Machine-learning estimates, not calculations

formula, case, method, remark, transition level below conduction band (+2/+1) [eV]
wurtzite GaN, complex of Ge at a site normally held by Ga and Mn on the Ga sublattice at nearest-neighbour separation, ML-estimated HSE06, shallow levels aren't counted, 2.79
α-Al2O3, interstitial vanadium atom complexed with oxygen-site phosphorus, ML-predicted HSE, shallow levels aren't counted, 4.69